- ErPt2/ZnO(0001) Schottky contact: ML-r²SCAN with HSE06 band edges (remark: this method failed a lab check; 4f levels left out) electron Schottky barrier -0.5 eV
- ZrPt3 on AlN(0001): ML-r²SCAN with HSE06 band edges (remark: this method failed a lab check) electron Schottky barrier 3.1 eV
- TaAl3 on AlGaN2(0001): ML-r²SCAN with HSE06 band edges (remark: this method failed a lab check) electron Schottky barrier 1.6 eV
- TiCu/β-Ga2O3(100) Schottky contact: ML-r²SCAN with HSE06 band edges (remark: this method failed a lab check) electron Schottky barrier 0.0 eV
- Ni3B on c-BN(110): ML-r²SCAN with HSE06 band edges (remark: this method failed a lab check) electron Schottky barrier 2.8 eV
- FeCo2Si/Si(111) Schottky contact, with segregated Cl: ML-r²SCAN with HSE06 band edges (remark: this method failed a lab check) electron Schottky barrier 0.5 eV
- NbAl3 on diamond(001): ML-r²SCAN with HSE06 band edges (remark: this method failed a lab check) electron Schottky barrier 4.3 eV
- WNi4 on CdS(10-10): ML-r²SCAN with HSE06 band edges (remark: this method failed a lab check) electron Schottky barrier 0.3 eV